{"formula": "Y19Te12P6Se3", "sg": "P-3m1, No. 164", "xc": "ML-r2SCAN+rVV10", "resistivity times mean free path along worst axis [×10⁻¹⁶ Ω m²]": 126}
{"formula": "Zn2CoAu", "sg": "P4mm, No. 99", "xc": "ML-r2SCAN meta-GGA", "interband ε2 (2 eV)": 19.2}